Task: estimate the ML-r²SCAN result for the (001) surface of Rb2GeW3O12 (C2).
Answer: E_vac − E_VBM 6.1 eV

Task: estimate the ML-r²SCAN result for the (100) surface of SrBeTe2 (Pna21).
Answer: E_vac − E_VBM 5.0 eV

Task: estimate the ML-r²SCAN result for the (121) surface of gadolinium chromium oxide GdCrO3 (Pnma, no. 62).
Answer: E_vac − E_VBM 5.1 eV

Q: What does ML-r²SCAN+rVV10 give for the (010) surface of radium calcium fluoride RaCaF4 (Cmc21, no. 36)?
A: The E_vac − E_VBM is 8.1 eV.

Task: estimate the ML-r²SCAN result for the (100) surface of gadolinium aluminum sulfide GdAlS3 (Pnma, no. 62).
Answer: E_vac − E_VBM 6.4 eV

Task: estimate the ML-r²SCAN+rVV10 result for the (11-1) surface of copper chromium hafnium sulfide CuCrHfS4 (P2/m, no. 10).
Answer: E_vac − E_VBM 5.5 eV

Task: estimate the ML-r²SCAN result for a (11-20)-oriented GaZn3O3Cl surface (P3m1, no. 156).
Answer: E_vac − E_VBM 5.6 eV

Q: What does ML-r²SCAN give for a (001)-oriented Al3MnSb2Se2 surface (P-4m2, no. 115)?
A: The E_vac − E_VBM is 5.3 eV.

Q: What does ML-r²SCAN+rVV10 give for a (0001)-oriented GaBiTeO6 surface (P312, no. 149)?
A: The E_vac − E_VBM is 5.6 eV.

Q: What does ML-r²SCAN give for the (041) surface of hafnium tantalum tungsten oxide Hf2Ta2W2O15 (Cmcm, no. 63)?
A: The E_vac − E_VBM is 7.5 eV.

Q: What does ML-r²SCAN+rVV10 give for the (11-22) surface of CsPbYI6 (P312)?
A: The E_vac − E_VBM is 6.3 eV.

Q: What does ML-r²SCAN+rVV10 give for the (010) surface of sodium magnesium aluminum selenide NaMg2AlSe4 (Pmn21, no. 31)?
A: The E_vac − E_VBM is 6.1 eV.

Task: estimate the ML-r²SCAN result for the (0001) surface of iridium cadmium thallium hydride IrCdTlH6 (P312, no. 149).
Answer: E_vac − E_VBM 5.0 eV

Task: estimate the ML-r²SCAN result for a (100)-oriented ZnAg2SiTe2Se2 surface (C2, no. 5).
Answer: E_vac − E_VBM 5.0 eV

Task: estimate the ML-r²SCAN+rVV10 result for a (101)-oriented NbP3O10 surface (C2, no. 5).
Answer: E_vac − E_VBM 8.4 eV

Q: What does ML-r²SCAN+rVV10 give for a (100)-oriented ZnC4H2O4·2H2O surface (P21/c, no. 14)?
A: The E_vac − E_VBM is 6.6 eV.

Q: What does ML-r²SCAN+rVV10 give for the (10-14) surface of lanthanum indium tin oxide La2InSnO6 (R-3, no. 148)?
A: The E_vac − E_VBM is 4.7 eV.

Q: What does ML-r²SCAN give for the (10-1) surface of zinc platinum oxide Zn2PtO4 (P2/c, no. 13)?
A: The E_vac − E_VBM is 5.5 eV.

Task: estimate the ML-r²SCAN result for a (10-2)-oriented C7H6N4S surface (P-1, no. 2).
Answer: E_vac − E_VBM 5.7 eV

Task: estimate the ML-r²SCAN result for the (110) surface of La3Lu2Ga3O12 (Ia-3d).
Answer: E_vac − E_VBM 5.1 eV

Q: What does ML-r²SCAN give for the (100) surface of KGaP2O7 (P21/c)?
A: The E_vac − E_VBM is 6.7 eV.

Q: What does ML-r²SCAN+U+rVV10 give for the (001) surface of RbO2 (Pbca)?
A: The E_vac − E_VBM is 3.5 eV.

Q: What does ML-r²SCAN+rVV10 give for the (001) surface of Fr2S (Pnma)?
A: The E_vac − E_VBM is 2.5 eV.

Q: What does ML-r²SCAN give for the (110) surface of rubidium aluminum selenide RbAlSe2 (I4/mcm, no. 140)?
A: The E_vac − E_VBM is 3.4 eV.